## Hf (0001)/BeAl2O4 (010) Schottky contact
ML-r²SCAN+rVV10 with HSE06 band edges results
remark: this method failed a lab check
n-type barrier height: 3.07 eV

## Au (111)/Y3TaO7 (010) Schottky contact
ML-r²SCAN+rVV10 with HSE06 band edges results
remark: this method failed a lab check
n-type barrier height: 2.79 eV